In place of calculations or measurements, all entries below give a machine-learned model's estimate of what the named method would yield. Some random noise has been added.

The entry for a film of Na(110) on fluorite-type SrF2(111) with hydrogen at a dose of 5.6e14 cm^-2 at the interface (remark: this method failed a lab check: a work of adhesion's change between two substrates) records the ML-r²SCAN+rVV10 work of separation (relaxed, with the impurity staying on whichever surface gives the lower energy) as about 0.60 J/m^2.
The binding energy of the added interstitial for the defect in Si-I made by adding chlorine at an interstitial site to the vacancy-centred Sb4V cluster (remark: all defects neutral), according to ML-HSE, is about 0.4 eV.
Density functional theory with ML-HSE puts the pair binding energy (neutral pair from neutral constituents, energy cost of separating the pair) for the Fe_Ge–Sn_Si complex in zinc-blende Si₀.₅Ge₀.₅ (an ordered alloy) at 0.5 eV.
Entry for the silicon-on-S substitution with an added scandium atom on top of the layer as its nearest neighbour in single-layer WS2: ML-HSE binding energy (drop in energy from two distant neutral defects to one neutral pair) = 2.8 eV.
ML-r²SCAN predicts the bulk-to-interface segregation energy for sulfur at a site normally held by Si at the Si(100) face beneath a layer of Zr0.7La0.3O1.85 (remark: an idealized interface; a learned potential made the glass) to be -0.9 eV.
Applied to a pair made of the platinum interstitial and the zinc interstitial in C (Fd-3m, no. 227), ML-HSE gives the Eb (neutral pair from neutral constituents, energy cost of separating the pair) as 3.9 eV.
Modelling the tungsten interstitial where Re (hcp) meets Si(110) (remark: an idealized interface) with ML-r²SCAN, one finds that the minimum segregation energy (interface minus semiconductor interior, at the most favourable site) is -2.2 eV.
